Machine-learning estimates, not calculations

1. ThCl4(001) with a ScSb(100) overlayer: ML-r²SCAN+rVV10 (remark: this method failed a lab check: work of separation) work of separation 0.3 J/m²
2. Li(110) with a CaTi2O4(001) overlayer: ML-r²SCAN+rVV10 work of separation 1.2 J/m²
3. ZrSi2(010) with a Co2MnGe(100) overlayer: ML-r²SCAN+rVV10 work of separation 4.6 J/m²
4. MgCl2(0001) with a SrHg(111) overlayer: ML-r²SCAN+rVV10 (remark: this method failed a lab check: work of separation) work of separation 0.3 J/m²
5. Hf2Ge(112) with a Ta5N6(0001) overlayer: ML-r²SCAN+rVV10 work of separation 3.8 J/m²
6. GaP(110) with an AgAlS2(101) overlayer: ML-r²SCAN+rVV10 work of separation 0.7 J/m²
7. monoclinic HfZrO4(001) [ferroelectric hafnia (100)] with a Ra(110) overlayer: ML-r²SCAN+rVV10 (remark: this method failed a lab check: work of separation) work of separation 1 J/m²
8. P-6m2 ZrTe(10-11) on P63/mmc NbSe2(0001): ML-r²SCAN+rVV10 work of separation 1.7 J/m²